Note: every value here is a machine-learned estimate of the named method's result; none was calculated or measured. Some random noise has been added.

This section concerns a cadmium-on-germanium substitution paired with a copper interstitial defect in zinc-blende SiGe (ordered alloy phase), whose binding energy (positive if they attract) (between neutral defects) in estimated HSE06 hybrid DFT is about 1.58 eV.
In this work, the binding energy of the complex (neutral defects, positive if bound) for the Mg–Nb complex (Mg_Ge–Nb_Ge) in diamond-cubic germanium (Fd-3m) at the estimated HSE06 hybrid DFT level is 2.2 eV.
In the estimated HSE06 hybrid DFT description of B on Ge's site next to interstitial Cu in diamond-cubic Ge (Fd-3m), the complex binding energy for neutral pair from neutral constituents (isolated defects minus complex) is about 0.97 eV.
The estimated HSE06 hybrid DFT functional places the binding energy (positive if they attract) (between neutral defects) for the Ga_{Si}–Ag_{i} center in Si at about 1.5 eV.
[estimated HSE06 hybrid DFT] The binding energy (positive if bound) for neutral defects for a Bi dopant on a Si site adjacent to a Sb dopant on a Si site in zinc-blende Si0.5Ge0.5 (chemically ordered alloy) is about 0.5 eV.
In the case of H at an interstitial site bound to the dopant-decorated vacancy As3V in Ge, the trap binding energy (last interstitial only, all species neutral, positive if trapped) from estimated HSE06 hybrid DFT is about 1.95 eV.
Entry for Cr on Ge's site next to Sb on Ge's site in diamond-cubic Ge (Fd-3m): estimated HSE06 hybrid DFT pair binding energy (energy cost of separating the pair) for neutral pair from neutral constituents = 1.5 eV.
